Estimated by a model fitted to DFT

compound & symmetry & system & theory & remark & result \\
\hline
zinc-blende boron monoarsenide & - & Pt$_{\mathrm{i}}$ diffusion, q=0 & ML-r2SCAN & - & migration barrier 1.18 eV \\
tetragonal SrTiO3 & I4/mcm & Sc on Sr's site next to interstitial N & ML-predicted HSE06 & shallow levels aren't counted & (3+/4+) level relative to the valence band maximum 0.87 eV \\
B1 magnesium monoxide & - & vanadium interstitial complexed with a Cl interstitial & ML-HSE06 & shallow levels aren't counted & (+/2+) level relative to the valence band maximum 3.57 eV \\
4H-carborundum & - & F interstitial complexed with a Cl interstitial & estimated HSE06 & - & E$_{bind}$ (positive = bound) for (Cl$_{\mathrm{i}}$–F$_{\mathrm{i}}$)$^{2+}$ from Cl$_{\mathrm{i}}^{+}$ + F$_{\mathrm{i}}^{+}$ 0.62 eV \\
cubic diamond (carbon) & - & vanadium interstitial complexed with substitutional Ga & surrogate HSE06 & shallow levels aren't counted & (+/2+) level relative to the valence band maximum 0.09 eV \\
monoclinic hafnium(IV) oxide & P2$_{1}$/c, No. 14 & Cu interstitial complexed with a P-on-Hf substitution & ML-HSE06 & shallow levels aren't counted & (2-/0) level relative to the valence band maximum 4.61 eV \\
bixbyite yttrium sesquioxide & - & Pt$_{\mathrm{i}}$ diffusion, q=+4 & ML-estimated r2SCAN & - & migration barrier 1.92 eV \\
h-boron nitride & - & N self-interstitial complexed with an As-on-B substitution & ML-estimated HSE06 & - & E$_{bind}$ (positive = bound) for (As$_{\mathrm{B}}$–N$_{\mathrm{i}}$)$^{-}$ from As$_{\mathrm{B}}^{0}$ + N$_{\mathrm{i}}^{-}$ 2.95 eV \\
InGaZnO4 & P2/m & Mg on In's site next to Sb on Zn's site, an ordered alloy & ML-predicted HSE06 & - & E$_{bind}$ (positive = bound) for neutral defects 2.92 eV \\
wurtzite beryllium monoxide & - & Pd$_{\mathrm{i}}$ diffusion, q=0 & surrogate HSE06 & - & migration barrier 0.62 eV \\
monoclinic zirconium(IV) oxide & - & Hf-on-Zr substitution complexed with an As-on-O substitution & estimated HSE06 & shallow levels aren't counted & (5+/7+) level relative to the valence band maximum 0.89 eV \\
tetragonal zirconium(IV) silicate & I4$_{1}$/amd, No. 141 & O antisite on the Si site complexed with a Li-on-Zr substitution & ML-estimated HSE06 & shallow levels aren't counted & (2-/-) level's depth below the conduction band minimum 4.35 eV \\